Rough figures, taken from calculations and perturbed at random

approximate hybrid DFT (HSE06) gives Si on Sb's site next to Si on Sb's site in zinc-blende GaSb (space group F-43m) a binding energy (positive if they attract) (Si_Sb(-1) + Si_Sb(-1) → Si_Sb–Si_Sb(-2)) of -0.32 eV.
approximate hybrid DFT (HSE06) predicts that a Ca–Al defect pair (Ca_Y–Al_Y) in bixbyite yttria has a binding energy (positive if they attract) (Al_Y(0) + Ca_Y(-1) → Al_Y–Ca_Y(-1)) of 0.29 eV.
approximate hybrid DFT (HSE06) predicts that a vacancy–Sr defect pair (Vac_La–Sr_La) in rhombohedral LAO (space group #167) has a binding energy (positive if they attract) (Sr_La(-1) + v_La(-2) → Sr_La–v_La(-3)) of -0.37 eV.
approximate hybrid DFT (HSE06) predicts that a Hf–Hf defect pair (Hf_Ge–Hf_Ge) in alpha-quartz germania has a binding energy (positive if they attract) (Hf_Ge(0) + Hf_Ge(+1) → Hf_Ge–Hf_Ge(+1)) of 0.68 eV.
approximate hybrid DFT (HSE06) gives a Si–Sn defect pair (Siᵢ–Sn_Si) in c-silicon a binding energy (positive if they attract) (Sn_Si(0) + Si_i(-1) → Sn_Si–Si_i(-1)) of 0.01 eV.
approximate hybrid DFT (HSE06) gives a H–Y defect pair (Hᵢ–Y_Hf) in ordered Hf₀.₅Zr₀.₅O₂ (space group #7) (compositionally ordered alloy) a binding energy (positive if they attract) (between neutral defects) of 5.09 eV.
approximate hybrid DFT (HSE06) predicts that a Mg–Al defect pair (Mg_Sc–Al_Sc) in cubic scandia has a binding energy (positive if they attract) (Al_Sc(0) + Mg_Sc(-1) → Al_Sc–Mg_Sc(-1)) of -0.27 eV.
approximate hybrid DFT (HSE06) gives a Si–Al defect pair (Si_C–Al_Si) in 4H-silicon carbide (remark: Al_Si–Si_C(+5) may not be converged) a binding energy (positive if they attract) (Al_Si(0) + Si_C(+1) + 4 h⁺ → Al_Si–Si_C(+5)) of 1.38 eV.